# Surrogate-model predictions for possibly hypothetical materials

ML-r2SCAN+rVV10 run on WSe2 (0001) covered by AgAuF4 (112) (remark: this method failed a lab check) finished: work of separation (WoS) = 0.33 J m⁻²
ML-r2SCAN+rVV10 with HSE06 band edges run on TiAl (001)/Sr4As2O (001) Schottky contact (remark: this method failed a lab check) finished: electron injection barrier = -0.13 eV
ML-r2SCAN with hybrid band edges run on amorphous Ba2Y2O5 on Si (remark: a learned potential made the glass; this method failed a lab check) finished: electron injection barrier = 1.19 eV
ML-r2SCAN+rVV10 run on CdTe (100) covered by ZnSnF6 (11-20), lattice match 2 (remark: this method failed a lab check) finished: work of separation (WoS) = 0.54 J m⁻²